Predictions of a model fitted to DFT for possibly hypothetical materials (not calculations)

With ML-r²SCAN, we obtain for hexagonal Co3Ni (space group No. 194) a vibrational Helmholtz energy A_vib at 100 K of 38.9 meV per atom. With ML-r²SCAN, we obtain for orthorhombic Y5Pd4 (space group No. 62) a vibrational Helmholtz energy A_vib at 100 K of 12.8 meV per atom. With ML-r2SCAN+rVV10, we obtain for SrSn12Ge3Pb2S18 (space group I-4) a vibrational Helmholtz energy A_vib at 100 K of 20.1 meV per atom. Calculations on rhombohedral Cd4MnSe5 (space group No. 160) with ML-r²SCAN yield a vibrational Helmholtz energy A_vib at 100 K of 14.9 meV per atom. Calculations on orthorhombic PtGa4 (space group No. 68) with ML-r²SCAN yield a vibrational Helmholtz energy A_vib at 100 K of 18.3 meV per atom. Calculations on C5H3ClN2O2 (space group Pna21) with ML-r²SCAN yield a vibrational Helmholtz energy A_vib at 100 K of 172.1 meV per atom. With ML-r2SCAN+U, we obtain for monoclinic NiFe2(AsS4)2 (space group No. 14) a vibrational Helmholtz energy A_vib at 100 K of 40.7 meV per atom. With ML-r²SCAN, we obtain for triclinic Sc7Ga8ReC7O12 (space group No. 2) a vibrational Helmholtz energy A_vib at 100 K of 69.9 meV per atom. With ML-r²SCAN, we obtain for tetragonal Al35In5Fe8Cu32 (space group No. 123) a vibrational Helmholtz energy A_vib at 100 K of 34.9 meV per atom. Calculations on orthorhombic GaOF (space group No. 62) with ML-r²SCAN yield a vibrational Helmholtz energy A_vib at 100 K of 64.6 meV per atom. With ML-r²SCAN, we obtain for tetragonal LaY3Mg2S4F8 (space group No. 139) a vibrational Helmholtz energy A_vib at 100 K of 44.0 meV per atom. With ML-r²SCAN, we obtain for orthorhombic NaAg(CO2)2 (space group No. 43) a vibrational Helmholtz energy A_vib at 100 K of 93.4 meV per atom. Calculations on orthorhombic CrWS4 (space group No. 65) with ML-r2SCAN+U yield a vibrational Helmholtz energy A_vib at 100 K of 47.3 meV per atom. With ML-r2SCAN+U, we obtain for orthorhombic Cs2CoGeO4 (space group No. 36) a vibrational Helmholtz energy A_vib at 100 K of 46.7 meV per atom. Calculations on monoclinic HfMg2ZrO6 (space group No. 6) with ML-r²SCAN yield a vibrational Helmholtz energy A_vib at 100 K of 67.3 meV per atom. Calculations on rhombohedral NiIrF6 (space group No. 148) with ML-r2SCAN+U yield a vibrational Helmholtz energy A_vib at 100 K of 53.7 meV per atom. Calculations on trigonal Sr2H3Br (space group No. 144) with ML-r²SCAN yield a vibrational Helmholtz energy A_vib at 100 K of 80.9 meV per atom. Calculations on monoclinic YInTe2Se (space group No. 6) with ML-r2SCAN+rVV10 yield a vibrational Helmholtz energy A_vib at 100 K of 12.3 meV per atom. Calculations on Sc3Ir4Mg (space group R-3m) with ML-r²SCAN yield a vibrational Helmholtz energy A_vib at 100 K of 29.8 meV per atom. Calculations on CaGeSe2 (space group C2/c) with ML-r2SCAN+rVV10 yield a vibrational Helmholtz energy A_vib at 100 K of 17.9 meV per atom. With ML-r²SCAN, we obtain for orthorhombic RhTeS (space group No. 29) a vibrational Helmholtz energy A_vib at 100 K of 31.4 meV per atom. Calculations on monoclinic Sm3RuN7 (space group No. 9) with ML-r²SCAN yield a vibrational Helmholtz energy A_vib at 100 K of 70.0 meV per atom. With ML-r2SCAN+rVV10, we obtain for orthorhombic Rb2CdBr4 (space group No. 62) a vibrational Helmholtz energy A_vib at 100 K of 0.2 meV per atom. Calculations on Cu2BeSnS4 (space group P63) with ML-r²SCAN yield a vibrational Helmholtz energy A_vib at 100 K of 41.0 meV per atom.